A fitted model's guesses for possibly hypothetical materials (not first-principles results):

[ML-HSE06 + spin-orbit coupling] Si0.65625Ge0.34375/Ge on Si0.875Sn0.125(110) (remark: this method failed a lab check): conduction-band edge of Ge above that of Si0.65625Ge0.34375 = 0.21 eV
[ML-HSE06 + spin-orbit coupling] In0.1875Al0.8125As0.9375P0.0625–AlAs0.375Sb0.625 heterointerface grown on GaAs(001) (remark: this method failed a lab check): conduction-band edge of AlAs0.375Sb0.625 above that of In0.1875Al0.8125As0.9375P0.0625 = -0.13 eV
[ML-HSE06 + spin-orbit coupling] Ge0.875Sn0.125/CdSe0.9375Te0.0625 on Zn0.0625Cd0.9375S(110) (remark: this method failed a lab check): conduction-band edge of CdSe0.9375Te0.0625 above that of Ge0.875Sn0.125 = -0.03 eV
[ML-HSE06 + spin-orbit coupling] In0.1875Al0.125Ga0.6875As–InP heterointerface grown on GaAs(001) (remark: this method failed a lab check): conduction-band edge of InP above that of In0.1875Al0.125Ga0.6875As = -0.09 eV
[ML-HSE06 + spin-orbit coupling] Si0.09375Ge0.90625–Al0.0625Ga0.9375As heterointerface grown on GaAs(001) (remark: this method failed a lab check): conduction-band edge of Al0.0625Ga0.9375As above that of Si0.09375Ge0.90625 = 0.01 eV
[ML-HSE06 + spin-orbit coupling] In0.875Al0.125P/Al0.5625Ga0.4375As on GaAs(110) (remark: this method failed a lab check): conduction-band edge of Al0.5625Ga0.4375As above that of In0.875Al0.125P = 0.32 eV
[ML-HSE06 + spin-orbit coupling] GaAs0.625Sb0.375–Al0.4375Ga0.5625Sb heterointerface grown on InP(001) (remark: this method failed a lab check): conduction-band edge of Al0.4375Ga0.5625Sb above that of GaAs0.625Sb0.375 = 0.51 eV
[ML-HSE06 + spin-orbit coupling] In0.0625Al0.9375As0.625P0.375–In0.0625Al0.9375As0.375P0.625 heterointerface grown on GaAs(001) (remark: this method failed a lab check): conduction-band edge of In0.0625Al0.9375As0.375P0.625 above that of In0.0625Al0.9375As0.625P0.375 = -0.12 eV